crystal  method  remark  electron barrier from the first layer into the second [eV]
CaSnO$_3$/Sr$_{0.5}$Pb$_{0.5}$TiO$_3$ heterojunction, (001) orientation, at the in-plane lattice constant of KTaO$_3$  an ML model of a dielectric-dependent hybrid+SOC  this method failed a lab check  -0.46
PbTiO$_3$/AgNbO$_3$ heterojunction, (001) orientation, at the in-plane lattice constant of KTa$_{0.75}$Sb$_{0.25}$O$_3$  an ML model of a dielectric-dependent hybrid+SOC  this method failed a lab check  -0.44
β-Al$_{0.75}$Ga$_{1.25}$O$_3$/β-Al$_{1.5}$Ga$_{0.5}$O$_3$ heterojunction, (010) orientation, at the in-plane lattice constant of β-Ga$_2$O$_3$  an ML model of a dielectric-dependent hybrid+SOC  this method failed a lab check  0.69
β-Al$_{1.5}$Ga$_{0.5}$O$_3$/β-Al$_{0.5}$In$_{0.25}$Ga$_{1.25}$O$_3$ heterojunction, (010) orientation, at the in-plane lattice constant of β-In$_2$O$_3$  an ML model of a dielectric-dependent hybrid+SOC  this method failed a lab check  -0.97